Approximate values from a learned model for materials that may not exist (not simulated directly):

crystal; space group; case; method; remark; result
rhombohedral CrAlF₆; R-3, no. 148; (01-12)-oriented surface, from the bulk band edges; ML-HSE06 hybrid DFT; -; ionisation energy 11.20 eV
rhombohedral Cu₂IrPd₆Pt; R3, no. 146; -; ML-r2SCAN meta-GGA; -; Drude plasma frequency 3.73 eV
NaNbO3/LaInO3 on PbSnO3(001); -; -; an ML model of a dielectric-dependent hybrid + spin-orbit coupling; this method failed a lab check; conduction band discontinuity ΔE_c (positive if higher in LaInO₃) 1.78 eV
rhombohedral RbK₂Ag₃P₂; R-3m, no. 166; (0001)-oriented surface; ML-r²SCAN+rVV10; -; specific surface energy 0.45 J m-2
monoclinic Zn₂AuTe₃; Cc, no. 9; (010)-oriented surface; ML-r2SCAN meta-GGA; -; specific surface energy 0.28 J m-2
rhombohedral TmCaPO; R-3m, no. 166; (0001)-oriented surface, from the bulk band edges; ML-HSE06 hybrid DFT; 4f levels left out; ionisation energy 2.56 eV
LaErS3; Pnma; -; ML-HSE06 hybrid DFT; 4f levels left out; predicted energy band gap 2.03 eV
rhombohedral Ti₅Te₃H₂; R-3m, no. 166; -; ML-DFT (PBEsol); -; G 62 GPa
tetragonal MnPSe₃; P4₂/mnm, no. 136; -; ML-r2SCAN meta-GGA; -; electronic dielectric constant 6.90
V3Ir on Cd2SeTe(001); -; -; ML-r²SCAN with HSE06 band edges; this method failed a lab check; electron barrier height 0.08 eV
La4ZnSb2; I-42d; (312) surface; ML-r²SCAN+rVV10; -; specific surface energy 1.01 J m-2
amorphous TiₓZr₁₋ₓO₂ (x = 0.7) on an InAlAs₂ substrate; -; -; ML-r²SCAN with hybrid band edges; "a learned potential made the glass; this method failed a lab check"; conduction band offset (Ti₀.₇Zr₀.₃O₂ minus InAlAs₂) 0.55 eV
rhombohedral SrYAlTiO₆; R3, no. 146; v_{Al} center; ML-r²SCAN with HSE06 band edges; further charges may be stable; ε(0/+1) − E_v 1.20 eV
orthorhombic RuSb₂(010) with a cubic Li₂Se(110) overlayer; -; -; ML-r²SCAN+rVV10 with HSE06 band edges; -; valence band discontinuity ΔE_v (positive if higher in Li₂Se) -1.30 eV
a-W₄₆Te₂₆Se₂₁Sb₇; -; -; ML-r²SCAN+rVV10; a learned potential made the glass; elastic modulus 54 GPa
MnZn10Ga2Bi2Se5O12; R3; -; ML-r2SCAN meta-GGA; -; B_0 89 GPa